Estimates, from a fitted model

Columns: ML-estimated band gap [eV]; ML-estimated Debye θ [K]; ML-estimated Young's modulus [gigapascals]
In0.17TeTl0.83 | 0.45, 122, 32
H₂AuC₂N₃ | 3.46, 178, 17
Mg₀.₉Ba₀.₁TiGeO₅ | 3.51, 560, 170
Ca₁₂Y₁₄O₃₃ (calcium yttrium oxide) | 5.71, 494, 160
Pr₂Cu₆Ag₃O₁₀ (praseodymium copper silver oxide) | 1.32, 296, 90
VWO₅ (vanadium tungsten oxide) | 1.60, 337, 80
Al₁.₀₇Fe₀.₉₃O₃ (aluminum iron oxide) | 2.38, 705, 270
Be₀.₅₃Zn₀.₄₇O (beryllium zinc oxide) | 5.29, 654, 210
H₂P₂O₄ | 7.37, 277, 23
ScAgZrSe₄ (scandium silver zirconium selenide) | 1.01, 207, 56
Ba2CsCu3S5 | 0.85, 232, 51
Ga₂Se₁₁GePb₆ | 1.11, 165, 43
InN₀.₉₅Ge₀.₀₅ | 1.03, 389, 150
Sn8TeSe2I16 | 1.64, 115, 20
Cs₄SnSe₄ (cesium tin selenide) | 2.45, 118, 16
Sr5Zn9Cd3Se13S4 | 2.57, 242, 64
GaAlHgSe₂S₂ | 2.60, 230, 57
Ta₁₀.₉₈Nb₀.₀₂Cu₅O₃₀ (tantalum niobium copper oxide) | 2.61, 387, 170
Cs0.1Tl0.9AgTe | 0.73, 116, 30
MgSe₂O₇ | 4.93, 357, 66
TbH₂FO₂ | 6.31, 409, 100
BAs₀.₇₅Sb₀.₂₅ | 1.64, 589, 250
DyCl0.94F0.06O | 5.68, 314, 110
Tl1.99K0.01In2SeS3 [C2/c] | 2.23, 155, 33
Hg₀.₉Cd₀.₁Te (mercury cadmium telluride) | 0.15, 138, 37
In1.84Y0.16FeSe4 | 1.07, 198, 44
Li6Tm6VBrO14 | 3.44, 426, 140
CuNbNO2 | 1.60, 395, 150
Mg3Sb0.47Bi1.53 | 0.13, 184, 37
CdGa₁.₉₄Al₀.₀₆Se₄ (cadmium gallium aluminum selenide) | 2.46, 227, 55
Cs₁.₉₆K₀.₀₄MgGe₃Se₈ | 2.15, 160, 25
PtSeO3 [P21/m] | 2.66, 213, 46